Rough figures, taken from calculations and perturbed at random

Crystal & Space group & System & Functional & Result \\
\hline
diamond-cubic Ge & - & 1NN complex of one C atom in place of a host Ge atom with the P_Ge substitutional defect & approximate HSE06 & location of ε(+1/0) above the valence band edge 0.43 eV \\
α-quartz GeO2 & - & Al_Ge-N_O pair & approximate HSE06 & +1/0 ionization level above the VBM 1.73 eV \\
4H-SiC & P63mc & Mg_Si-O_i pair & approximate HSE06 & binding energy for all-neutral constituents 1.6 eV \\
2H-WS2 & P63/mmc & O_S-O_S pair & approximate HSE06 & binding energy for O_S(0) + O_S(0) → O_S–O_S(0) 0.18 eV \\